A fitted model's guesses

| Crystal | Symmetry | Case | Method | Remark | Result |
|---|---|---|---|---|---|
| MoHfC2 | Pnma | (001) face | an ML model of the study of adsorption in HSE06 (starting from r²SCAN's structures) | - | ΔE_ads(CO) at the HSE06 level -1.55 eV |
| L12 Ni3Si(100) contact on monoclinic AlGa3N4(010) [wurtzite (11-20)] | - | - | ML-r²SCAN+rVV10 with HSE06 band edges | this method failed a lab check | φ_Bn 1.58 eV |
| CaLaZn2Ga3Os | P4mm | - | ML-r2SCAN | - | predicted E_g 0.00 eV |
| AlPt8 | I4/mmm | (112) face | ML-RPBE | - | RPBE adsorption energy of O 0.87 eV |
| Mn2Fe18Ni12Sn3 | Cmmm | - | ML-r2SCAN | - | unscreened plasma frequency ω_p from the r²SCAN functional 4.41 eV |
| SnAg6Cd | P4/mmm | (113) face | an ML model of the study of adsorption in HSE06+D4 (starting from r²SCAN's structures) | - | C adsorption energy (HSE06+D4) 4.48 eV |
| single-layer PtS2 on a Re(10-10) electrode | - | - | ML-r²SCAN+rVV10 with HSE06 band edges | this method failed a lab check | φ_Bn 1.82 eV |
| amorphous Si68Y26Ca6 oxynitride with 53% N | - | - | ML-r²SCAN+rVV10 | a learned potential made the glass | Young's modulus (Y) 137 GPa |
| V2Bi2Se2S | R-3m | - | ML-r²SCAN+D4 | - | bulk elastic modulus 47.2 GPa |
| CoMn3V4 | Pmmm | - | ML-r2SCAN | - | unscreened plasma frequency ω_p from the r²SCAN functional 4.18 eV |
| SrRbPSe4 | Pnma | (011) face, from the bulk band edges | ML-HSE06 | - | valence band maximum below the vacuum level 5.02 eV |
| Sr3FeBiAsO9 | C2/c | - | ML-r2SCAN | - | effective hole mass 1.43 m₀ |